Crystal	Symmetry	Theory	Estimated band gap E_g [eV]
OsRbCs2O4	C2	ML-HSE06 hybrid DFT	1.8